Surrogate-model predictions

At the ML-HSE06 level, Ca on Si's site next to interstitial vanadium (V, which isn't a vacancy) in α-quartz SiO2 (space group P3221) shows a binding energy of the complex for Ca_Si^{×} + vanadium_i^{••} -> (Ca_Si–vanadium_i)^{••} (positive = bound) of 2.38 eV.
At the ML-estimated HSE06 level, a nearest-neighbor pair of an O interstitial and an As atom occupying an O site in m-HfO2 shows a binding energy (positive if they attract) (As_O(+5) + O_i(0) → As_O–O_i(+5)) of 3.38 eV.
According to estimated HSE06, an interstitial Co atom in the first coordination shell of substitutional Li on the Zr site in monoclinic ZrO2 (space group P21/c) (remark: shallow levels aren't counted) has a location of ε(-2/-3) above the valence band edge of 4.63 eV.
According to ML-HSE06, a H atom at an interstitial site beside an extra, interstitial C atom in α-Al2O3 has a complex binding energy with E_F at the conduction band's bottom of 0.21 eV.
According to ML-predicted HSE06, a complex of palladium in place of one silicon atom and a chromium interstitial in silicon (remark: shallow levels aren't counted) has a transition level above valence band (+1/0) of 0.36 eV.
According to ML-estimated HSE06, a nearest-neighbor pair of K at a C site and B in place of one Si atom in 4H-SiC has a binding energy (attraction positive) for B_Si(-1) + K_C(+1) → B_Si–K_C(0) of 2.59 eV.
At the ML-HSE06 level, Li on Ga's site next to a vacancy of Ga in β-Ga2O3 shows a binding energy (Fermi level at the conduction band's bottom) of -1.68 eV.
According to ML-estimated HSE06, S in place of one O atom paired with substitutional Sc on the In sublattice in bixbyite In2O3 has a neutral binding energy of -0.05 eV.